Formula, Symmetry, System, Theory, Remark, Result
hexagonal ZnSr6Sb2, P-62m, -, ML-r²SCAN+rVV10, -, predicted band-gap energy 0.00 eV
rhombohedral W3La2O12, R3c, "(W_La + La_W) defect complex, charge: 0", ML-r²SCAN+U, -, E_f (close antisite pair) 5.32 eV
orthorhombic ScCd2LiS4, Pmn21, -, ML-DD-RSH-CAM with spin-orbit coupling, -, predicted band-gap energy 4.33 eV
BaBe2(PO4)2, P-3, at 300 K, ML-r²SCAN, -, isotopically pure lattice thermal conductivity 4.0 W m⁻¹ K⁻¹
rhombohedral Pa7TaLi8O24, R3, -, ML-GW (G0W0 from r²SCAN), -, predicted band-gap energy 5.52 eV
melt-quenched amorphous YTeSe (atomic ratio Y:Te:Se = 48:18:34), -, -, ML-r²SCAN+rVV10, a learned potential made the glass, ΔE_form -1.54 eV/atom
Ca2Zn(BO3)2, C2/m, -, ML-r²SCAN, -, average electron effective mass 0.55 m₀
monoclinic BaSr5O6(001), C2/m, from the bulk band edges, ML-r²SCAN, -, E_vac − E_VBM 3.51 eV
Ta3NbC2As2, P3m1, (11-20) surface, ML-r²SCAN, -, surface energy 2.09 J/m2
tetragonal Bi2Ca2Sr2S, I4/mmm, -, an ML model of an optimally tuned hybrid with spin-orbit coupling, -, predicted band-gap energy 1.16 eV
rhombohedral ScCaS2, R-3m, -, ML-r²SCAN+rVV10, -, B0 85 GPa
Fm-3m PbSe(100) on P-4m2 InGaSb2(100) [zincblende (110)], -, -, ML-r²SCAN+rVV10 with HSE06 band edges, -, band offset VBM(PbSe) − VBM(InGaSb2) -0.45 eV